Estimates for ideal, clean interfaces

estimated r2SCAN+rVV10 run on F-43m SiGe(110) on R-3m Sr2NBr(10-14) finished: work per unit area to separate the interface into two free surfaces = 0.98 J/m²